A fitted model's guesses.

At the ML-r²SCAN shifted to the HSE06 gap level, RuNa2O3 (P63/m, No. 176) shows an efficiency of an ideal solar cell 0.5 μm thick by direct absorption of 8 %.

According to ML-r²SCAN+U shifted to the HSE06 gap, SbFeO3 (Cmcm, No. 63) has an efficiency of an ideal solar cell 0.5 μm thick by direct absorption of 9 %.